# Values estimated by a neural network for real and hypothetical materials (not simulated directly)

formula  space group  case  theory  result
HfNb31C31H  C2/m  neutral H vacancy  ML-DFT-r2SCAN  change of the net moment by a vacancy 0.001 μB
AuGe2Te2  #15  -  ML-r2SCAN+rVV10  reflectance (633 nm) 49.3 %
TaCa2Cs3O6  #12  -  ML-r2SCAN shifted to the HSE06 gap  direct absorption at 589 nm 0.0 per μm
ScYSb2  #166  -  ML-r2SCAN+rVV10  cohesive energy with spin-orbit coupling 4.74 eV/atom